| Crystal | Space group | Functional | Remark | Estimated band gap [eV] |
|---|---|---|---|---|
| Li5Ag3Ge4O12 | C2/m | ML-HSE06 hybrid DFT | - | 2.79 |
| Ba2Cu3O5 | Immm | ML-HSE06 hybrid DFT | - | 2.06 |
| AgGa3Sb2S2 | P63/mmc | ML-HSEsol | - | 0.48 |
| Rb3Cd2Cl2F5 | I4/mmm | ML-HSE06 hybrid DFT | - | 5.17 |
| LiPtPSe2 | P-3 | ML-HSE06 hybrid DFT | - | 1.17 |
| strontium molybdenum fluoride Sr2MoF8 | P-1 | ML-HSE06 hybrid DFT | - | 2.55 |
| sodium bismuth oxide NaBiO2 | Cc | ML-HSE06 hybrid DFT | - | 2.39 |
| lead titanium sulfide PbTi3S7 | P21/m | ML-HSE06 hybrid DFT | - | 1.12 |
| MgSeO4 | C2/m | ML-DD-r2SCANH | - | 7.88 |
| mercury zinc selenide HgZnSe2 | Cc | ML-HSE06 hybrid DFT | - | 0.98 |
| strontium gallium telluride SrGa2Te4 | I422 | ML-HSE06 hybrid DFT | - | 0.99 |
| MoV4S8 | F-43m | ML-HSE06 hybrid DFT | - | 0.67 |
| KTbGeS4 | P21 | ML-G0W0 with spin-orbit coupling | 4f levels left out | 4.17 |
| Fe-Sn-Pd-Au compound Fe7Sn7Pd6Au | P6/mmm | ML-HSE06 hybrid DFT | - | 0.00 |
| MgAl4Si3IrO16 | P-1 | ML-HSE06 hybrid DFT | - | 1.75 |
| K3Be2B3Te8 | P-4 | ML-HSE06 hybrid DFT | - | 2.16 |
| barium cadmium nitride Ba2CdN2 | I4/mmm | ML-HSE06 hybrid DFT | - | 0.98 |
| lithium beryllium gallium selenide LiBe2GaSe4 | I-42m | ML-DD-r2SCANH with spin-orbit coupling | - | 3.82 |
| CuS6Cl2 | P-1 | ML-HSE06 hybrid DFT | - | 1.87 |
| Li8Y8Sc7Ta2InO33 | P-1 | ML-HSE06 hybrid DFT | - | 5.62 |
| BaSrMnHg2As2O2 | I4mm | ML-HSE06 hybrid DFT | - | 0.00 |
| Li2InBS4 | Pmm2 | ML-G0W0 with spin-orbit coupling | - | 3.64 |
| Ni12Ti4SiO16 | I23 | ML-HSE06 hybrid DFT | - | 0.12 |
| Be6HgI12Cl2 | Cmmm | ML-HSE06 hybrid DFT | - | 3.16 |
| Li2W2O7 | C2/c | ML-HSE06 hybrid DFT | - | 5.46 |
| Cu2Sn6Ge7Se5S10 | C2 | ML-HSE06 hybrid DFT | - | 1.23 |
| niobium telluride Nb2Te | C2/m | ML-HSE06 hybrid DFT | - | 0.00 |
| Ta2Re2C2N | P63/mmc | ML-HSE06 hybrid DFT | - | 0.00 |
| In3GaTi2O10 | P21 | ML-HSE06 hybrid DFT | - | 3.92 |
| bismuth tantalum oxide BiTaO4 | P-1 | ML-DD-r2SCANH with spin-orbit coupling | - | 4.35 |
| La3Sb5O12 | I-43m | ML-HSE06 hybrid DFT | - | 4.28 |
| Pt-In-Sn compound Pt8In2Sn | P2221 | ML-HSE06 hybrid DFT | - | 0.00 |